Properties predicted by machine learning for materials that may not exist (not simulated directly):

KYb(C₂O₄)₂·4H₂O in C2/c, no. 15 by ML-DFT-HSE06 => estimated energy gap 4.57 eV
amorphous As21Sb11Ge6Se56Te6 by ML-r2SCAN+D3 (remark: a learned potential made the glass) => energy of formation per atom -0.08 eV per atom